Learned estimates of DFT results for possibly hypothetical materials (not calculations):

ML-r²SCAN gives In₄Al₄ScY₄La₃ (F-43m) an interband ε2 (1.5 eV) of 34.5.
ML-r²SCAN predicts that Sn₁₀ZrMg₁₂Y₅ (P-43m) has an interband ε2 (1.5 eV) of 17.0.